* a-Zr–Al–Hf–O–N (16 at.% Zr, 11.8 at.% Al, 10.3 at.% Hf, 45.2 at.% O and 16.7 at.% N): ML-r2SCAN+rVV10 (remark: a learned potential made the glass) Young's modulus 154 GPa